crystal	functional	remark	eWF [eV]
Fe3Bi on amorphous SiO2	ML-r²SCAN	a learned potential made the glass; this method failed a lab check	4.2